To the reader: each result here is what a machine-learned model estimates the named functional would give, not a calculation or measurement. Some random noise has been added.

Question: For the Ag_i defect at the interface that SiGe(110) forms with SrSi (remark: an idealized interface), what is the segregation energy (final minus initial energy as the dopant leaves the semiconductor interior for the best interface site) in ML-predicted r2SCAN? Answer: about -2.63 eV.
For the Pd adatom and the W adatom on neighbouring sites in monolayer WSe2 (remark: all defects neutral), the defect-defect binding energy at the ML-predicted HSE06 level of theory is 1.4 eV.
Modelling a complex of one Au atom in place of a host Ge atom and a single Au atom replacing Si at nearest-neighbour separation in SiGe, ordered as zinc blende (the real alloy is random) with ML-predicted HSE06, one finds that the pair dissociation energy (energy needed to split the neutral pair into isolated neutral defects) is 0.28 eV.
Checked the ML-predicted r2SCAN segregation energy (best interface site versus semiconductor bulk, negative values favour pile-up) for As occupying one Ge site at the interface between NiSi and Ge(110) (remark: an idealized interface) and got -1.4 eV.
This section concerns the interface between Cu(001) and HfO2(-111) (baddeleyite structure) containing Mn impurities at 4.6e14 cm⁻² (remark: this method failed a lab check: a work of adhesion's change between two substrates), whose relaxed work of adhesion in ML-predicted r2SCAN+rVV10 is 1.6 J/m².
ML-predicted HSE06 puts the neutral binding energy (referenced to the two isolated neutral defects, positive if pairing is favoured) for the P-on-Ge substitution with interstitial C as its nearest neighbour in SiGe, ordered as zinc blende (the real alloy is random) at 1.8 eV.
In the ML-predicted HSE06 description of an interstitial Cr atom and a single vanadium atom replacing Ge side by side in SiGe, ordered as zinc blende (the real alloy is random), the binding energy (cost of moving the two defects far apart, all species neutral) is 1.8 eV.
The entry for fluorite CeO2 containing the Pt_i defect and one Au atom in an interstitial position as nearest neighbours (remark: all defects neutral) records the ML-predicted HSE06 pair binding energy as about 2.18 eV.
The defect binding energy (pair and separate parts all uncharged, positive means bound) for the nearest-neighbour pair of Be occupying one Si site and substitutional Au on the Si site in silicon, according to ML-predicted HSE06, is about 1.0 eV.
Entry for an interstitial Co atom where NbGe2 meets Si(001) (remark: an idealized interface): ML-predicted r2SCAN segregation energy = -1.74 eV.
This section concerns substitutional Se on the S site paired with P at a site normally held by S at nearest-neighbour distance in zinc-blende ZnS, whose pairing energy (isolated neutral defects minus neutral pair, positive if bound) in ML-predicted HSE06 is 0.7 eV.
For an interstitial Pt atom and a single Zn interstitial on neighbouring sites in TiO2 (I41/amd), the pair stabilization energy (energy saved by combining two neutral defects into a neutral complex) expected from ML-predicted HSE06 is about -0.1 eV.
The predicted defect binding energy (pair and separate parts all uncharged, positive means bound) for a pair of adjacent defects in rhombohedral LaAlO3 comprising the Al_i defect and an interstitial F atom, using ML-predicted HSE06, is about 4.7 eV.
The short answer is that the ML-predicted HSE06 neutral-pair binding energy (positive when the pair is more stable than its separate neutral parts) for Fe at an interstitial site paired with H at a site normally held by Si at nearest-neighbour distance in Si is 2.6 eV.
Going by ML-predicted HSE06, the pair binding energy (neutral charge states, negative if unbound) for the 1NN complex of Re occupying one Ge site with an extra Mo atom between lattice sites in Ge (Fd-3m) should be 2.4 eV.
